| Crystal | Symmetry | Method | Remark | Result |
|---|---|---|---|---|
| NaPtTaBr2 | Pca2_1 | ML-r2SCAN, over all directions | - | mean electron mass 0.79 m_e |
| Zn5Al2O8 | R3m | ML-r2SCAN+U | - | bulk modulus 162 GPa |
| amorphous Nb5Se78S17 | - | ML-DFT (r2SCAN) | a learned potential made the glass | static dielectric constant 8.2 |
| amorphous SiO2–HfO2 dielectric stack incorporating a layer of Al–Po–O with cation fractions of 50% Al and 50% Po | - | ML-DFT (r2SCAN) | a learned potential made the glass; this method failed a lab check; the HfO2 is largely crystalline | threshold shift -0.600 V |